## AlCdSbS [R3m], indium replacing aluminum
ML-r2SCAN+rVV10 with HSE06 band edges results
remark: further charges may be stable
transition level ε(+/0) measured from the VBM: 0.0 eV

## AlGaSrS<sub>4</sub> [P4/nbm], nickel replacing gallium
ML-HSE06 results
remark: further charges may be stable
transition level ε(+/0) measured from the VBM: 0.0 eV

## ScAsSe<sub>3</sub> [C2/m], vacancy on the selenium sublattice
ML-DD-RSH-CAM results
remark: further charges may be stable
transition level ε(+/0) measured from the VBM: 0.7 eV

## CdGeN<sub>2</sub> [I-42d], indium replacing cadmium
ML-HSE06 results
remark: further charges may be stable
transition level ε(+/0) measured from the VBM: 2.0 eV